ML estimates for possibly hypothetical materials (not calculations)

[ML-DFT-r2SCAN] CuRuF₇ in Imma: electron effective mass m* = 11 m₀
[ML-DFT-r2SCAN] Hf₂₀Mg₃MnIn₆Sn₂ in Pm: electrical resistivity at 300 K = 118 μΩ-cm
[ML-r2SCAN+rVV10 with HSE06 band edges] orthorhombic CsS(010)/monoclinic HfZrO₄(001) [ferroelectric hafnia (100)] heterostructure: valence-band offset (CsS minus HfZrO₄) = 2.7 eV
[ML-DFT-r2SCAN] MoMnGaC in P6₃mc: predicted E_g = 0.0 eV
[ML-DFT-r2SCAN] ZrTi₂AgC in P4/mmm: bulk modulus B_0 = 154 GPa
[ML-r2SCAN+rVV10] BeCd₃HgSe₅ in I-4m2: electron effective mass m* = 0.11 m₀
[ML-DFT-r2SCAN] Tb₂CrAg₂Pt₁₀ in Immm, (101) facet: work function Φ = 4.6 eV
[ML-DFT-HSE06] ordered CoAs₀.₂₅P₀.₇₅ in Pm: predicted E_g = 0.0 eV
[ML-G0W0 with spin-orbit coupling] Ag₂HgZrSe₂S₂ in C2: predicted E_g = 1.6 eV
[ML-DFT-r2SCAN] Ti₁₂C₁₃ in P-1, (10-3) facet: specific surface energy = 1.8 J m⁻²
[ML-r2SCAN+rVV10] C13H18N2O in P21: predicted E_g = 3.9 eV
[ML-DFT-r2SCAN] V3Fe3C in Fd-3m, neutral Fe vacancy, Fe-rich: E_form = 2.1 eV
[ML-DFT-r2SCAN] Sr2Ga4AgIr2Pt9 in Amm2: plasma frequency = 3.2 eV
[ML-DFT-r2SCAN] MoNb2Ga in Cmcm: bulk modulus B_0 = 191 GPa
[ML-DFT-r2SCAN] SmYO₂(O₂) in Cm: static ε_r = 12
[ML-r2SCAN+rVV10 with HSE06 band edges] Au(001) on top of litharge-type PbO(001): electron injection barrier = 1.0 eV
[ML-DFT-HSE06] Ba₄WN₄Br₂ in P2₁/m: electronic dielectric constant = 4.1
[ML-r2SCAN+rVV10 with HSE06 band edges] orthorhombic AlInN₂(100) [wurtzite (11-20)] with a cubic HfC(100) overlayer, fit 2 (remark: this method failed a lab check): electron injection barrier = 0.8 eV
[ML-r2SCAN+rVV10] Pr in R-3m, dilute solid solution of barium: enthalpy of solution from the pure element = 0.6 eV
[ML-r2SCAN+rVV10 with HSE06 band edges] ordered Zn₀.₇₅Hg₀.₂₅Te in P-43m, substitutional Sb impurity at the Te site (Sb_Te), growth conditions giving the lowest defect formation energy (remark: further charges may be stable): formation energy (E_F = E_g/2) = 0.6 eV
[ML-DFT-r2SCAN] Ti₄GaO in R-3m: bulk modulus B_0 = 149 GPa
[ML-DFT-r2SCAN] Ba₂NdBiO₆ in P2₁/c, (11-1) facet: specific surface energy = 1.0 J m⁻²
[ML-r2SCAN with HSE06 band edges] LaGe on 3C-SiC(110) (remark: this method failed a lab check): electron injection barrier = 0.6 eV
[ML-DFT-r2SCAN] Ca₃NpMn₂Se₆ in I4mm: electron effective mass m* = 2.5 m₀